Compound, Symmetry, Case, Functional, Remark, Result
P6/mmm La10Si8O3(10-10) on P42/mnm Ti2N(111), -, -, ML-r2SCAN+rVV10, this method failed a lab check, work of separation 2.68 J/m²
I4_1/a ZrGeO4(001)/F-43m AlAs(100) stack, -, -, ML-r2SCAN+rVV10, this method failed a lab check, work of separation 1.27 J/m²
Fm-3m HoTe(100)/I4_1/amd Mo2N(100) stack, -, -, ML-r2SCAN+rVV10, this method failed a lab check, work of separation 1.80 J/m²
tetragonal SrPd5Zn4, #123, -, ML-DFT-r2SCAN, -, predicted band gap 0.00 eV
orthorhombic SrZn3, #59, (001)-oriented surface, ML-r2SCAN+rVV10, -, work function 2.71 eV
monolayer WSSe (S side down) on Ti2CCl2, -, -, ML-r2SCAN+rVV10, -, unrelaxed work of separation 0.29 J/m²
a-Si0.66Li0.34O1.49, -, -, ML-DFT-r2SCAN, a learned potential made the glass, static dielectric constant 5.36
hexagonal Ag, #194, Al as a dilute alloying solute, ML-DFT-r2SCAN, -, heat of solution from its element -0.16 eV
Ti6CrGe, Pm-3, -, ML-DFT-r2SCAN, -, shear modulus 52 GPa
YIn contact on GaN(0001), -, -, ML-DFT-r2SCAN, -, interface energy 0.25 J/m²
tetragonal Sc2ZrRh, #123, -, ML-DFT-r2SCAN, -, shear modulus 40.3 GPa
monoclinic C15H16N2O, #9, -, ML-r2SCAN+rVV10, -, hole mass 10.1 m_e